Learned estimates of DFT results (not simulated directly).

ML-r²SCAN predicts that La5Ge2Sb (I4/mcm) has a Drude plasma frequency of 1.76 eV. ML-r²SCAN gives Ca₂PdZn₅ (R3, No. 146) a Drude plasma frequency of 3.89 eV. ML-r²SCAN predicts that VFePd (I4mm, No. 107) has a Drude plasma frequency of 4.07 eV. ML-r²SCAN gives La₃GaSn₆ (Cmmm, No. 65) a Drude plasma frequency of 3.65 eV. ML-r²SCAN gives Ba₅Ga₅Sn (P-6m2, No. 187) a Drude plasma frequency of 2.13 eV. ML-r²SCAN gives Zr3RhMn2Bi3 (P-62m) a Drude plasma frequency of 2.19 eV. ML-r²SCAN predicts that LaC2Zn (P4mm) has a Drude plasma frequency of 3.77 eV. ML-r²SCAN predicts that PrPtFeO₆ (P312, No. 149) has a Drude plasma frequency of 0.72 eV.